Task: estimate the ML-r2SCAN+rVV10 result for amorphous Nb₂O₅-P₂O₅ (29 mol% P₂O₅, balance Nb₂O₅) (remark: a learned potential made the glass).
Answer: formation energy -2.69 eV/atom